These calculated values have been blurred a little, so none is exact

Substitutional Hf on the Al site paired with substitutional Hf on the Al site in wurtzite aluminium nitride was studied in approximate DFT-HSE06, where its transition level above valence band (0/-1) equals 4.84 eV.
Within approximate DFT-HSE06, substitutional Mg on the Si site paired with substitutional O on the C site in 4H-carborundum (remark: at or just beyond a band edge in HSE06) is found to have a transition level above valence band (+2/+1) of -0.99 eV.
Ca on Sn's site in rutile SnO2 (space group P42/mnm) was studied in approximate DFT-HSE06, where its transition level above valence band (-1/-2) equals 1.73 eV.
Within approximate DFT-HSE06, substitutional Hf on the Al site in θ-aluminum(III) oxide is found to have a transition level above valence band (+1/0) of 6.29 eV.
Within approximate DFT-HSE06, Ga on Si's site next to N on O's site in alpha-quartz SiO2 (space group P3221) is found to have a transition level above valence band (-1/-2) of 5.11 eV.
Hf on Zr's site next to a vacancy of Zr in monoclinic ZrO2 (space group P21/c) was studied in approximate DFT-HSE06 (remark: the host may rearrange around Hf_Zr–v_Zr(0); the host may rearrange around Hf_Zr–v_Zr(-1); Hf_Zr–v_Zr can rearrange into a lower defect), where its transition level above valence band (0/-1) equals 1.67 eV.